Properties predicted by machine learning for real and hypothetical materials (not first-principles results)

- TiC (space group No. 225), (1 0 0) facet: ML-r2SCAN work function φ 4.64 eV